Properties predicted by machine learning.

When a Cu (001)/Pd₂Si (11−21) stack is calculated with ML-r2SCAN+rVV10 (remark: this method failed a lab check), the work of separation is 3.07 J/m².